monoclinic Sr2Ru3O10(10-1) deposited on cubic BaMoO3(100); ML-r²SCAN+rVV10 (remark: this method failed a lab check); work of separation: 3.18 J/m²
P-3m1 La2O2S(01-11) on Fm-3m BaO(100); ML-r²SCAN+rVV10 (remark: this method failed a lab check); work of separation: 0.68 J/m²